Learned estimates of DFT results for known or invented materials.

Calculations on CsKSi3Sn2Te3 in P-1 with ML-r2SCAN+rVV10 yield an average LTC at 300 K excluding isotope scattering, from r2SCAN Boltzmann transport calculations of 0.33 W m⁻¹ K⁻¹.
With ML-HSE06, we obtain for the (310) surface of NaLiAlF5 in C2/c (from the bulk band edges) an ionisation energy of 10.53 eV.
With ML-r²SCAN, we obtain for HfO2 with a crystalline ZrAlN2 metal gate (remark: a learned potential made the glass) a W_sep (unrelaxed) of 2.99 J m⁻².
Calculations on a (10-10) slab of CoSe in P63/mmc with ML-r²SCAN yield a vacuum work function of 5.24 eV.
With ML-r²SCAN, we obtain for Al2O3 with a Co3Ag metal gate (remark: a learned potential made the glass) a W_sep (unrelaxed) of 0.75 J m⁻².
Calculations on the Ge7Sn–Lu2Zr2O7 interface with ML-r2SCAN with hybrid band edges (remark: a learned potential made the glass; this method failed a lab check) yield a conduction band offset (barrier for electrons) of 3.02 eV.
Calculations on Rb2OHCl in P21/m with ML-HSE06 yield an estimated energy gap of 5.33 eV.
With ML-r²SCAN, we obtain for Cr2Lu2C3 in C2/m an estimated energy gap of 0.00 eV.
Calculations on MgBe2N2(10-11) on Cu2ZnSnS4(100) with ML-r2SCAN+rVV10 with HSE06 band edges yield a valence band offset of MgBe2N2 with respect to Cu2ZnSnS4 of 0.37 eV.
Calculations on MgLa6Ge2Te14 in C2 with ML-r2SCAN+rVV10 yield an electron effective mass m* of 0.54 m_0.
Calculations on a-In0.56Ge0.44O1.72 with ML-r2SCAN+rVV10 (remark: a learned potential made the glass) yield a density (d) of 5.83 g/cm³.
With ML-r2SCAN+rVV10, we obtain for a (210) slab of Rb4K2Ge3F12 in Pnma a surface energy σ of 0.29 J m⁻².
With ML-HSE06 + spin-orbit coupling, we obtain for the InAsP (P fraction 0.9375)/In0.8125Ga0.1875As0.8125P0.1875 heterojunction, coherently strained to (001)-oriented GaSb (remark: this method failed a lab check) a conduction band offset of In0.8125Ga0.1875As0.8125P0.1875 with respect to InAs0.0625P0.9375 of -0.34 eV.
With ML-r2SCAN with HSE06 band edges, we obtain for Ni2Ga3 in contact with β-Ga2O3(-201) (remark: this method failed a lab check) an electron barrier height of 0.54 eV.
Calculations on the Cu(100)/1L phosphorene contact with ML-r2SCAN+rVV10 with HSE06 band edges (remark: this method failed a lab check) yield an electron barrier height of 0.42 eV.
Calculations on the TiSe2/1L arsenene contact with ML-r2SCAN+rVV10 yield a W_ad (unrelaxed) of 0.27 J m⁻².